* amorphous aluminum silicon sodium oxide (Al₀.₄₃Si₀.₂₉Na₀.₂₈O₁.₃₆₅): ML-r2SCAN+rVV10 (remark: a learned potential made the glass) density (d) 2.52 g/cm3